Output of a DFT surrogate for possibly hypothetical materials (not simulated directly)

Compound & Symmetry & Method & Result \\
\hline
SrCd3Si4As7 & P1 & ML-r2SCAN meta-GGA & average linear thermal expansion coefficient at room temperature 9.3 ppm/°C \\
BaAuSi & P-6m2 & ML-r²SCAN, quasi-harmonic to first order & α_V/3 at room temperature (r2SCAN) 14.0 ppm/°C \\
MnAs & P4/nmm & ML-r²SCAN, quasi-harmonic to first order & α_V/3 at room temperature (r2SCAN) 17.4 ppm/°C \\
CuAl4BSe8 & F-43m & ML-r2SCAN meta-GGA & average linear thermal expansion coefficient at room temperature 10.5 ppm/°C \\
La2ScTe & R-3m & ML-r²SCAN, quasi-harmonic to first order & α_V/3 at room temperature (r2SCAN) 11.5 ppm/°C \\
CaLa2In2Ag5 & P3 & ML-r2SCAN meta-GGA & average linear thermal expansion coefficient at room temperature 17.6 ppm/°C \\
Mo3As2C2 & R-3m & ML-r²SCAN, quasi-harmonic to first order & α_V/3 at room temperature (r2SCAN) 7.0 ppm/°C \\
Li10Cd5Si2Sn3Te20 & I-4 & ML-r²SCAN+rVV10, quasi-harmonic to first order & α_V/3 at room temperature (r2SCAN) 9.5 ppm/°C \\